Surrogate-model predictions

α-Al2O3 (space group R-3c), interstitial C next to interstitial Na by surrogate HSE06 => neutral binding energy 3.93 eV
rutile SnO2 (space group P42/mnm), N at a site normally held by O as a nearest neighbour of N at a site normally held by O by ML-estimated HSE06 => binding energy associated with N_O(0) + N_O(+4) → N_O–N_O(+4) 3.51 eV
rhombohedral LaAlO3, nearest-neighbour pair of C at an interstitial site and an extra La atom between lattice sites by ML-HSE06 => energy gain upon C_i(+4) + La_i(+3) → C_i–La_i(+7) -1.51 eV
beta-Ga2O3, nearest-neighbor pair of a Ga vacancy and C replacing an O atom by ML-HSE06 => binding energy at E_F = mid-gap 6.86 eV
β-SiC, Co substituting for C next to a Mn atom at an interstitial site by estimated HSE06 => binding energy of the pair in charge state +1 1.69 eV
alpha-quartz SiO2, first-neighbour pair formed by an extra H atom between lattice sites and the V_O defect by surrogate HSE06 => reaction energy gain for v_O(+2) + H_i(+1) → v_O–H_i(+3) -1.32 eV
InGaZnO4 (space group P2/m), As_O-Y_Zn complex, an ordered alloy by ML-predicted HSE06 => neutral-state association energy 1.26 eV
ferroelectric orthorhombic HfO2, 1NN complex of an interstitial Na atom with the Zr_Hf substitutional defect by ML-estimated HSE06 => equilibrium binding energy at the conduction band's bottom -0.08 eV
wurtzite GaN, Ca on Ga's site next to Re on Ga's site by ML-estimated HSE06 => energy released by the reaction Ca_Ga(-1) + Re_Ga(+3) → Ca_Ga–Re_Ga(+2) 1.55 eV
cuprite (Cu2O), C at a site normally held by O with Y occupying one Cu site as its nearest neighbour by estimated HSE06 => complex binding energy, C_O(-1) + Y_Cu(+1) → C_O–Y_Cu(0) 1.95 eV
CuAu-type InGaAs2, nearest-neighbor pair of a C atom at an interstitial site and La replacing a Ga atom, an ordered alloy by estimated HSE06 => pair binding energy for a Fermi level at the valence band's top 0.34 eV
zinc-blende SiGe, nearest-neighbor pair of hafnium substituting for silicon and arsenic substituting for silicon, an ordered alloy by ML-predicted HSE06 => binding energy (positive if they attract) (Fermi level at the conduction band's bottom) 0.04 eV
diamond, nearest-neighbour configuration of a single Sb atom replacing C and a single Sn atom replacing C by ML-estimated HSE06 => binding energy of the neutral pair -3.4 eV
rutile TiO2, vacant O site and Zr substituting for Ti on neighbouring sites by ML-estimated HSE06 => pair binding energy at total charge 0 -0.24 eV
2H-AlN, Ta substituting for Al and a single Mn interstitial on neighbouring sites by ML-predicted HSE06 => charge-neutral pair binding energy 1.17 eV
diamond cubic Si, As_Si-Co_i pair by estimated HSE06 => charge-neutral pair binding energy 0.22 eV
hexagonal La2O3 (space group P-3m1), Be on La's site next to interstitial F by surrogate HSE06 => binding energy of the pair in charge state -2 0.29 eV
hafnon, HfSiO4, V_Si vacancy paired with a C_i interstitial by ML-estimated HSE06 => complex binding energy, v_Si(0) + C_i(+4) → v_Si–C_i(+4) 3.93 eV
zinc-blende ZnS, nearest-neighbour pair of substitutional P on the Zn site and H at an interstitial site by ML-estimated HSE06 => complex binding energy for total charge -1 1.02 eV
rock-salt MgO, I on O's site next to Y on Mg's site by ML-estimated HSE06 => binding energy (positive if they attract) (I_O(+1) + Y_Mg(+1) → I_O–Y_Mg(+2)) -0.34 eV
wurtzite ZnO (space group P63mc), substitutional Cl on the O sublattice next to Ti substituting for Zn by estimated HSE06 => Fermi-level-dependent binding energy at the valence band's top -1.26 eV
α-quartz GeO2 (space group P3121), N on O's site next to interstitial Co by ML-predicted HSE06 => binding energy, neutral complex from neutral partners 3.33 eV
zinc-blende GaSb, Mg on the Ga site paired with a Sr atom occupying a Ga site by ML-estimated HSE06 => binding energy (positive if they attract) (Fermi level at mid-gap) -0.22 eV
zinc-blende InP (space group F-43m), P occupying one In site directly beside La at a site normally held by In by surrogate HSE06 => binding energy for La_In(0) + P_In(+2) → La_In–P_In(+2) 0.26 eV